FrBe2(BO3)F2 (space group No. 155) / ML-DFT (r2SCAN) / effective mass (holes) 3.4 m_e
MgHfBr6 (space group No. 146) / ML-r²SCAN+U+rVV10 / effective mass (holes) 2.24 m_e
Zn2TiMoN4 (space group No. 7) / ML-HSE06 with spin-orbit coupling where it matters, averaged at 300 K, over all directions / direction-averaged hole mass from HSE06 1.01 m_e
SrAlO(BO3) (space group Pccn) / ML-DFT (r2SCAN) / effective mass (holes) 5.3 m_e
SrLaAgS3 (space group No. 4) / ML-r²SCAN+rVV10 / effective mass (holes) 1.16 m_e
La2SnF8 (space group C2/m) / ML-r²SCAN+rVV10 / effective mass (holes) 4.4 m_e
TiSb12O20 (space group No. 197) / ML-r²SCAN, averaged at 300 K, over all directions / average hole effective mass 1.90 m_e
SrCa2F6 (space group No. 174) / ML-r²SCAN+rVV10 / effective mass (holes) 6.6 m_e